A fitted model's guesses for real and hypothetical materials

crystal; space group; system; functional; remark; result
magnesium sulfide (100) on top of SrMg₂N₂(0001); -; -; ML-r2SCAN+rVV10; this method failed a lab check; W_sep 0.82 J/m^2
Td-WTe₂/single-layer palladium diselenide contact; -; -; ML-r2SCAN+rVV10 with HSE06 band edges; this method failed a lab check; Ec − EF at the interface 1.09 eV
amorphous (SiO₂)₀.₇₅₈(La₂O₃)₀.₂₄₂; -; -; an ML model of a learned potential; -; density (d) 4.00 g/cm3
Ca₃Te₂Se(010) surface; Cmc2₁, orthorhombic; -; ML-r2SCAN+rVV10; -; surface energy σ 0.48 J/m^2
KSO₂Br; Pmmn, orthorhombic; -; ML-r2SCAN+U; -; mh* 0.89 m0
PbV(PO₄)₂; C2/m, monoclinic; -; ML-r2SCAN+U; -; modulus of elasticity in shear 50 GPa
β-Al₁.₂₅In₀.₂₅Ga₀.₅O₃/β-(AlₓGa₁₋ₓ)₂O₃ (x = 0.375) interface, (010) orientation, at the in-plane lattice constant of β-In₀.₂₅Ga₁.₇₅O₃; -; -; an ML model of a dielectric-dependent hybrid + spin-orbit coupling; this method failed a lab check; valence-band edge of β-Al₁.₂₅In₀.₂₅Ga₀.₅O₃ above that of β-Al₀.₇₅Ga₁.₂₅O₃ -0.17 eV
zirconium silicon sulfide/single-layer gallium selenide contact; -; -; ML-r2SCAN+rVV10 with HSE06 band edges; this method failed a lab check; Ec − EF at the interface 1.49 eV
BiVO₄; I4₁/amd, tetragonal; substitutional molybdenum impurity at the vanadium site; ML-HSE; further charges may be stable; E(+/0) - E_VBM 3.08 eV
Cr₂SnO₅; Cmc2₁, orthorhombic; -; ML-DD-r2SCANH; -; predicted band gap Eg 4.11 eV
In0.5625Al0.4375As0.4375Sb0.5625/Cd0.8125Mg0.1875Se on GaSb(001); -; -; ML-HSE06 + spin-orbit coupling; this method failed a lab check; conduction-band edge of Cd₀.₈₁₂₅Mg₀.₁₈₇₅Se above that of In₀.₅₆₂₅Al₀.₄₃₇₅As₀.₄₃₇₅Sb₀.₅₆₂₅ -0.44 eV
Rb₂BaH₄; Pnma, orthorhombic; -; ML-r²SCAN; -; mh* 2.58 m0